Calculated results with some random noise added

Task: estimate the approximate HSE06 result for a nearest-neighbor pair of Zn in place of one Al atom and Si replacing an Al atom in α-Al2O3.
Answer: E_B (neutral) 7.74 eV

Q: What does approximate HSE06 give for the first-neighbour pair formed by Si at an interstitial site and P occupying one Si site in diamond cubic Si (Fd-3m) (remark: P_Si–Si_i(+1) has rearranged away from the named sites)?
A: The pair binding energy (P_Si(+1) + Si_i(0) → P_Si–Si_i(+1)) is 0.43 eV.

Q: What does approximate HSE06 give for a missing W atom beside a Cl_S substitution in tungstenite (WS2) (P63/mmc)?
A: The fixed-charge binding energy (q = 0) is 1.52 eV.

Task: estimate the approximate HSE06 result for the Zn vacancy as a nearest neighbour of the V_S defect in zinc-blende ZnS (F-43m).
Answer: binding energy (positive if they attract) (between neutral defects) 3.76 eV

Task: estimate the approximate HSE06 result for the Sc_Hf-F_i complex in monoclinic HfO2 (remark: Sc_Hf–F_i(0) can rearrange into a lower defect; the host may rearrange around Sc_Hf–F_i(0); Sc_Hf–F_i can rearrange into a lower defect; the host may rearrange around F_i(0); F_i can rearrange into a lower defect).
Answer: binding energy (positive if they attract) (Sc_Hf(0) + F_i(0) → Sc_Hf–F_i(0)) 0.91 eV

Q: What does approximate HSE06 give for P at a site normally held by Si in the first coordination shell of one B atom in place of a host Si atom in orthorhombic Si2N2O?
A: The binding energy (positive if they attract) (B_Si(0) + P_Si(+1) → B_Si–P_Si(+1)) is 0.13 eV.

Q: What does approximate HSE06 give for a vacancy on the O site beside a vacant Mg site in rock-salt MgO?
A: The fixed-charge binding energy for v_Mg(-2) + v_O(+1) → v_Mg–v_O(-1) is 1.29 eV.

Q: What does approximate HSE06 give for the C_Ga substitutional defect in the first coordination shell of one C atom in place of a host N atom in wurtzite GaN?
A: The complex binding energy with E_F at the conduction band's bottom is 1.14 eV.

Task: estimate the approximate HSE06 result for Al on Ga's site next to a vacancy of O in InGaZnO4 (P2/m) (an ordered alloy).
Answer: binding energy (Fermi level at the conduction band's bottom) 0.23 eV

Task: estimate the approximate HSE06 result for P on C's site next to interstitial H in 4H-SiC.
Answer: binding energy (positive if they attract) (P_C(+1) + H_i(-1) → P_C–H_i(0)) 1.19 eV

Q: What does approximate HSE06 give for interstitial F beside a F_i interstitial in bixbyite In2O3 (Ia-3) (remark: F_i–F_i(+1) can rearrange into a lower defect; F_i–F_i can rearrange into a lower defect; F_i(+1) can rearrange into a lower defect; F_i can rearrange into a lower defect)?
A: The stabilization energy of the pair in F_i(0) + F_i(+1) → F_i–F_i(+1) is 0.2 eV.

Task: estimate the approximate HSE06 result for N on O's site next to P on Si's site in HfSiO4 (I41/amd) (remark: N_O–P_Si(+6) may not be converged; the host may rearrange around N_O–P_Si(+6); N_O(+5) may not be converged; the host may rearrange around N_O(+5)).
Answer: stabilization energy of the pair in N_O(+5) + P_Si(+1) → N_O–P_Si(+6) -1.2 eV

Task: estimate the approximate HSE06 result for Be on C's site next to a vacancy of C in diamond.
Answer: binding energy of the pair in charge state -2 4.09 eV

Task: estimate the approximate HSE06 result for the S_N-Ti_Al complex in w-AlN.
Answer: binding energy evaluated at the conduction band's bottom 1.2 eV

Q: What does approximate HSE06 give for carbon on the oxygen site paired with an extra, interstitial lithium atom in β-Ga2O3 (remark: the host may rearrange around C_O–Li_i(+3); the host may rearrange around C_O(+2))?
A: The binding energy (positive if they attract) (C_O(+2) + Li_i(+1) → C_O–Li_i(+3)) is -0.69 eV.

Q: What does approximate HSE06 give for a missing Ge atom beside substitutional P on the Si sublattice in zinc-blende SiGe (an ordered alloy) (remark: P_Si–v_Ge(0) can rearrange into a lower defect; P_Si(+1) can rearrange into a lower defect; v_Ge(0) can rearrange into a lower defect)?
A: The binding energy for E_F pinned at the valence band's top is 0.66 eV.

Task: estimate the approximate HSE06 result for a complex of a missing Ti atom and interstitial H in rutile (TiO2) (remark: sensitive to the host's soft mode).
Answer: binding energy of the complex formed via v_Ti(-4) + H_i(+1) → v_Ti–H_i(-3) 0.54 eV

Task: estimate the approximate HSE06 result for substitutional aluminum on the hafnium sublattice next to tungsten substituting for hafnium in HfZrO4 (Pc) (an ordered alloy).
Answer: binding energy for Al_Hf(-1) + W_Hf(+1) → Al_Hf–W_Hf(0) 0.09 eV

Task: estimate the approximate HSE06 result for Zr at a site normally held by La with Ge substituting for La as its nearest neighbour in hexagonal La2O3 (remark: Ge_La–Zr_La(0) has rearranged away from the named sites; the host may rearrange around Ge_La–Zr_La(0)).
Answer: energy released by the reaction Ge_La(-1) + Zr_La(+1) → Ge_La–Zr_La(0) 0.19 eV

Task: estimate the approximate HSE06 result for the Ag_Cd-V_Cd complex in zinc-blende CdTe (F-43m) (remark: Ag_Cd–v_Cd(-3) is lower with its parts further apart; Ag_Cd–v_Cd can rearrange into a lower defect).
Answer: binding energy (attraction positive) for Ag_Cd(-1) + v_Cd(-2) → Ag_Cd–v_Cd(-3) -0.5 eV

Q: What does approximate HSE06 give for the Si-on-Y substitution adjacent to one Hf atom in place of a host Y atom in bixbyite Y2O3?
A: The charge-conserving binding energy for Hf_Y(-1) + Si_Y(-1) → Hf_Y–Si_Y(-2) is 0.67 eV.

Task: estimate the approximate HSE06 result for a vacancy on the Be sublattice directly beside a vacancy left by a missing Be atom in wurtzite BeO (P63mc) (remark: v_Be–v_Be can rearrange into a lower defect).
Answer: pair binding energy at total charge -2 0 eV

Q: What does approximate HSE06 give for Ta on Sn's site next to a vacancy of Sn in rutile SnO2 (remark: Ta_Sn–v_Sn(+2) can rearrange into a lower defect; the host may rearrange around Ta_Sn–v_Sn(+2); a lower state of Ta_Sn–v_Sn(+2) may be missing; Ta_Sn–v_Sn can rearrange into a lower defect; v_Sn(0) can rearrange into a lower defect; the host may rearrange around v_Sn(0); v_Sn can rearrange into a lower defect)?
A: The stabilization energy of the pair in Ta_Sn(+1) + v_Sn(0) + h⁺ → Ta_Sn–v_Sn(+2) is 2.9 eV.

Task: estimate the approximate HSE06 result for O occupying one N site next to the B_N substitutional defect in bulk hexagonal BN.
Answer: reaction energy gain for B_N(-2) + O_N(+1) → B_N–O_N(-1) 2.26 eV